Surrogate-model predictions for known or invented materials (not calculations):

Task: estimate the ML-r²SCAN result for monoclinic BiGaSc2O6 (C2/c, #15).
Answer: electron effective mass m* 1.38 m0

Task: estimate the ML-r²SCAN result for cubic HfO(SeO4) (Fd-3m, #227).
Answer: electron effective mass m* 0.60 m0

Task: estimate the ML-r²SCAN result for tetragonal NiInIO6 (P4_2nm, #102).
Answer: electron effective mass m* 0.32 m0

Task: estimate the ML-r2SCAN+U+rVV10 result for orthorhombic Cs2RuBr4H2 (Fmmm, #69).
Answer: electron effective mass m* 3.8 m0